Estimates, from a fitted model

For each compound: ML-estimated enthalpy of formation [eV/atom]; ML-estimated bulk modulus [GPa]
SmHgBr$_5$: -1.48, 20.7
beryllium arsenide: -0.28, 83
NbCoS4: -0.82, 53
cesium hexachlorotechnetate: -1.67, 13.2
cubic PdMn$_2$Ge [Fm$\bar{3}$m, no. 225]: -0.33, 112
Hf$_2$Mn$_2$Sn$_3$: -0.34, 101
Tl$_{1.746}$Ag$_{0.054}$S: -0.32, 20.1
SrH2O2: -2.01, 31.8